Properties predicted by machine learning for real and hypothetical materials (not first-principles results):

When the titanium gallium arsenide Ti$_{12}$GaAs$_3$ [Pc] is calculated with ML-r2SCAN meta-GGA, the square root of the mean-square Fermi velocity is 1.49 ×10⁵ m/s.